Properties predicted by machine learning for known or invented materials (not calculations)

| compound | symmetry | method | result |
|---|---|---|---|
| Pt2ZrSn | Fm-3m | ML-r2SCAN meta-GGA | plasma frequency 5.32 eV |
| Ca$_3$MgSn$_{12}$ | P4/mmm | ML-r2SCAN meta-GGA | plasma frequency 4.92 eV |
| PuNi$_2$Ga | Pmma | ML-r2SCAN meta-GGA | plasma energy ħω_p (r2SCAN) 2.41 eV |
| TaNbZn | Cmcm | ML-r2SCAN meta-GGA | plasma frequency 4.97 eV |
| Cu4Cl5 | P-1 | ML-r2SCAN+rVV10 | plasma frequency 1.49 eV |
| ScMgPdPt | P4mm | ML-r2SCAN meta-GGA | plasma frequency 6.17 eV |
| Nb3SiSe6 | Pnma | ML-r2SCAN+rVV10 | plasma frequency 1.54 eV |
| Li$_3$NdSb$_2$ | P-3m1 | ML-r2SCAN meta-GGA | plasma frequency 0.68 eV |
| Ir2GaB | Cmcm | ML-r2SCAN meta-GGA | plasma frequency 4.56 eV |
| N$_3$Ni$_4$S | C2/m | ML-r2SCAN meta-GGA | plasma frequency 2.79 eV |
| Mn$_2$Fe$_3$Al$_4$ | C2/m | ML-r2SCAN meta-GGA | plasma frequency 3.31 eV |
| RhMn$_2$ | P6$_3$/mmc | ML-r2SCAN meta-GGA | plasma frequency 2.07 eV |
| TiNiRhIn | P4/mmm | ML-r2SCAN meta-GGA | plasma frequency 2.57 eV |
| Ba$_2$Mg$_4$AgGe$_3$ | P1 | ML-r2SCAN meta-GGA | plasma frequency 2.08 eV |
| Ca15Fe3Sb4As8 | P42/ncm | ML-r2SCAN meta-GGA | plasma frequency 0.73 eV |
| Ag$_4$Te | I4/m | ML-r2SCAN+rVV10 | plasma frequency 3.70 eV |
| K2HgAsBr6 | Fm-3m | ML-r2SCAN+rVV10, from the Fermi surface | mean free-carrier plasma frequency ω$_{pl}$ 2.86 eV |
| BaRu2Al2C | P4/mmm | ML-r2SCAN meta-GGA | plasma frequency 3.24 eV |
| Al$_3$InFeNi$_5$ | P4/mmm | ML-r2SCAN meta-GGA | plasma frequency 5.16 eV |
| PdCuAg | Cmcm | ML-r2SCAN meta-GGA | plasma frequency 6.31 eV |
| TaAgRh | P6$_3$/mmc | ML-r2SCAN meta-GGA | plasma frequency 4.84 eV |
| CuC$_5$ | R-3m | ML-r2SCAN+rVV10 | plasma frequency 5.32 eV |
| Na$_6$Au$_3$Sn$_5$ | Cm | ML-r2SCAN meta-GGA | plasma frequency 3.13 eV |
| Y$_2$CrC | P2$_1$/m | ML-r2SCAN meta-GGA | plasma frequency 1.73 eV |
| Y$_2$MgSi$_2$ | P4/mbm | ML-r2SCAN meta-GGA | plasma frequency 2.67 eV |
| TiRhMgGe | F-43m | ML-r2SCAN meta-GGA | plasma frequency 3.74 eV |
| CaLa$_6$MgIn$_6$ | Amm2 | ML-r2SCAN meta-GGA | plasma frequency 1.90 eV |
| Y5Rh2In4 | Pbam | ML-r2SCAN meta-GGA | plasma frequency 2.97 eV |
| Hf$_9$Ta$_7$N$_{24}$ | R-3 | ML-r2SCAN meta-GGA | plasma frequency 1.37 eV |
| Ti$_5$Mn$_4$SiN$_2$ | P4/nmm | ML-r2SCAN meta-GGA | plasma frequency 2.23 eV |
| LaNbNi2Al4 | Amm2 | ML-r2SCAN meta-GGA | plasma frequency 2.83 eV |
| Rh8SbTe2 | Immm | ML-r2SCAN meta-GGA | plasma frequency 3.17 eV |